Sc₅HfPt₆ in Immm, (123) facet by ML-DFT (r2SCAN) => adsorption energy of Cl by r2SCAN -2.37 eV
BaIr₂Ge₂ in P2₁/c, (102̄) facet by an ML model of the study of adsorption in HSE06 (starting from r2SCAN's structures) => adsorption energy of O by HSE06 0.00 eV